Q: What does ML-r2SCAN give for La₃PaP₂N₈ (space group P3̄m1)?
A: The hole effective mass is 1.22 m_0.

Q: What does ML-r2SCAN give for Dy₃IrO₇ (space group C222₁)?
A: The hole effective mass is 3.3 m_0.

Task: estimate the ML-r²SCAN+U result for CdDy2CoO5 (space group Pnma).
Answer: hole effective mass 6.9 m_0

Task: estimate the ML-r2SCAN result for Sc2O(TeO3)2 (space group C2/c).
Answer: hole effective mass 3.4 m_0